neptunium sesquisulfide (Np2S3) (P2_1/m, #11)
functional: ML-r2SCAN meta-GGA
ratio of bulk modulus to shear modulus: 1.97

Pd4Al (Cmmm, #65)
functional: ML-r2SCAN meta-GGA
ratio of bulk modulus to shear modulus: 3.08

SrRu3Sn6 (Cmcm, #63)
functional: ML-r2SCAN meta-GGA
ratio of bulk modulus to shear modulus: 2.16

BaIrAl2 (Cmcm)
functional: ML-r2SCAN meta-GGA
ratio of bulk modulus to shear modulus: 1.83

CdGaAsSe (R3m)
functional: ML-r2SCAN+rVV10
ratio of bulk modulus to shear modulus: 2.26

Ca2BiCeO6 (P21/c)
functional: ML-r2SCAN meta-GGA
ratio of bulk modulus to shear modulus: 2.27

BaCuAl2Sn (I4mm, #107)
functional: ML-r2SCAN meta-GGA
ratio of bulk modulus to shear modulus: 1.56

CaIn9Ag2Ru2 (Cm, #8)
functional: ML-r2SCAN meta-GGA
ratio of bulk modulus to shear modulus: 2.64

Zr2ZnCrPt12 (Pc, #7)
functional: ML-r2SCAN meta-GGA
ratio of bulk modulus to shear modulus: 2.65

Ca6Si2Ge (P-62m)
functional: ML-r2SCAN meta-GGA
ratio of bulk modulus to shear modulus: 1.42

ZrNi5Ge (P4/mmm)
functional: ML-r2SCAN meta-GGA
ratio of bulk modulus to shear modulus: 2.76

Si4NiAsPt9 (Cmmm, #65)
functional: ML-r2SCAN meta-GGA
ratio of bulk modulus to shear modulus: 3.60

TiFeRuAu (P4mm)
functional: ML-r2SCAN meta-GGA
ratio of bulk modulus to shear modulus: 2.66

AlV8InSn2Te8S10 (P2_1, #4)
functional: ML-r2SCAN meta-GGA
ratio of bulk modulus to shear modulus: 1.60

Ti6AgSb2 (P-62m)
functional: ML-r2SCAN meta-GGA
ratio of bulk modulus to shear modulus: 2.17

CaPt5Ti2 (Cm, #8)
functional: ML-r2SCAN meta-GGA
ratio of bulk modulus to shear modulus: 2.91

La3Zn3Ag4Pt2Au12 (P4, #75)
functional: ML-r2SCAN meta-GGA
ratio of bulk modulus to shear modulus: 4.19

Ta3FeAl2N (Fd-3m, #227)
functional: ML-r2SCAN meta-GGA
ratio of bulk modulus to shear modulus: 1.40

Si3As2 (Ibam, #72)
functional: ML-r2SCAN meta-GGA
ratio of bulk modulus to shear modulus: 1.46

Ir2AuB (Cmcm)
functional: ML-r2SCAN meta-GGA
ratio of bulk modulus to shear modulus: 3.76

Ca3Ni6CuB2 (R-3m, #166)
functional: ML-r2SCAN meta-GGA
ratio of bulk modulus to shear modulus: 2.07

MgPt6In (Fm-3m, #225)
functional: ML-r2SCAN meta-GGA
ratio of bulk modulus to shear modulus: 2.87

Pd4AuAg4 (I4/mmm)
functional: ML-r2SCAN meta-GGA
ratio of bulk modulus to shear modulus: 3.25

C18H20AgN6O8 (P-1, #2)
functional: ML-r2SCAN+rVV10
ratio of bulk modulus to shear modulus: 2.69